A fitted model's guesses for materials that may not exist (not first-principles results):

ML-r2SCAN+rVV10 predicts that bcc V(100) on cubic CdF2(111) (remark: this method failed a lab check) has a work of separation of 2.0 J/m².
an ML model of a dielectric-dependent hybrid + spin-orbit coupling gives the Ba0.5Sr0.5Ti0.5Ge0.5O3/K0.5Na0.5Nb0.5Sb0.5O3 interface, strained to AgTaO3 (001) (remark: this method failed a lab check) an electron barrier from the first layer into the second of -0.3 eV.
ML-r2SCAN+rVV10 gives monoclinic P2Te7 (space group P2_1/c) an electron effective mass of 0.6 electron masses.
ML-r2SCAN+rVV10 with HSE06 band edges predicts that a cubic V3Sb(111)/tetragonal ZnSnAs2(110) stack (remark: this method failed a lab check) has an electron barrier of 0.2 eV.
ML-r2SCAN+rVV10 gives monoclinic PaRb2S3 (space group C2/m) a predicted band gap of 0.9 eV.
ML-r2SCAN+rVV10 predicts that P42/nmc ZrO2(001) on Pbca PdSe2(001) (remark: this method failed a lab check) has a work of separation of 0.4 J/m².
an ML model of the study of adsorption in HSE06 (starting from r2SCAN+rVV10's structures) predicts that a (010) slab of monoclinic As4BeGe2Zn (space group Pc) has an adsorption energy of O by HSE06 of 0.5 eV.
ML-r2SCAN meta-GGA predicts that orthorhombic NScZr (space group Pnma) has a shear modulus of 64 GPa.
ML-r2SCAN meta-GGA predicts that a (011) slab of orthorhombic In7NiO6 (space group Immm) has a work function of 4.2 eV.
ML-r2SCAN meta-GGA gives monoclinic CdGeLi2Se4 (space group Pc) (remark: without LO-TO splitting) a highest zone-center phonon of 354 cm⁻¹.
ML-r2SCAN on a learned potential's paths predicts that C diffusion via vacancies in hexagonal C2Cr (space group P6_3/mmc) (path: the easiest) has a migration barrier of 1.4 eV.
ML-r2SCAN meta-GGA gives tetragonal Ag4LaMg8 (space group I4/mmm) a predicted band gap of 0.0 eV.
ML-r2SCAN meta-GGA predicts that hexagonal B7Ga2Ti4Zr7 (space group P-6m2) has a formation energy of -0.7 eV per atom.
ML-r2SCAN+D4 gives a (010) slab of orthorhombic OSZr (space group P2_12_12_1) an ionization energy of 7.0 eV.
ML-r2SCAN+rVV10 gives amorphous C59B17Ta13N11 at 2.854 g/cm³ (remark: a learned potential made the glass) a Young's modulus of 427 GPa.
ML-r2SCAN meta-GGA predicts that orthorhombic F7KTl2 (space group Cmmm) has a formation energy of -2.2 eV per atom.
ML-r2SCAN+rVV10 predicts that Tl2LaPuSe4 (space group P2/m) (at 300 K) has an isotopically pure lattice thermal conductivity of 1.0 W/(m K).
an ML model of the study of adsorption in HSE06+D4 (starting from r2SCAN's structures) predicts that a (100) slab of tetragonal NdO4Ta (space group I4_1/amd) has an adsorption energy of OH by HSE06+D4 of 2.2 eV.
ML-r2SCAN meta-GGA gives monoclinic CoMn4Nb4O24Sb3 (space group P2_1/c) a static dielectric constant of 24.
ML-r2SCAN meta-GGA gives Pa3GeSe4S2 (space group P4/mbm) a phonon-limited resistivity at 300 K of 117 μΩ cm.
ML-r2SCAN meta-GGA predicts that tetragonal Co4SnY3 (space group P4/mmm) has a bulk modulus of 86 GPa.
ML-r2SCAN+rVV10 gives amorphous Zr63B37 oxynitride with 23% N (remark: a learned potential made the glass) a density of 4.6 g/cm³.
ML-r2SCAN+rVV10 with HSE06 band edges gives Fm-3m HoAs(100) on I-42d CuGaS2(110) (remark: this method failed a lab check; 4f levels left out) an electron barrier of 1.1 eV.
ML-r2SCAN+rVV10 with HSE06 band edges predicts that the cubic GeTe(100)/monoclinic B4C(010) heterojunction has a valence offset (film less substrate) of 1.9 eV.
ML-r2SCAN meta-GGA gives tetragonal V5Zn3 (space group P4/mmm) a predicted band gap of 0.0 eV.
ML-HSE06 + spin-orbit coupling gives In0.25Ga0.75As0.6875Sb0.3125/Hg0.1875Zn0.125Cd0.25Mg0.4375S0.75Se0.25 on InP(001) (remark: this method failed a lab check) a hole barrier from the first layer into the second of 1.6 eV.
an ML model of a dielectric-dependent hybrid + spin-orbit coupling gives KTaO3/Sr0.5Pb0.5Sn0.5Ti0.5O3 on BiScO3(001) (remark: this method failed a lab check) a hole barrier from the first layer into the second of -0.8 eV.
ML-r2SCAN meta-GGA gives trigonal Be8Cu (space group P3m1) a shear modulus of 124 GPa.
ML-r2SCAN+rVV10 gives a (112) slab of tetragonal ordered Mg0.5Cd0.5S (space group P4/mmm) an ionization energy of 5.5 eV.
ML-r2SCAN meta-GGA predicts that orthorhombic IrMg2Zn3 (space group Cmmm) has a plasma frequency of 5.3 eV.
ML-r2SCAN+rVV10 predicts that amorphous (ZnO)0.639(MgO)0.314(In2O3)0.047 (remark: a learned potential made the glass) has a density of 5.0 g/cm³.
ML-r2SCAN with HSE06's shift predicts that amorphous (Sc2O3)0.75(P2O5)0.25 (remark: a learned potential made the glass; this method failed a lab check) has a predicted Tauc gap of 5.8 eV.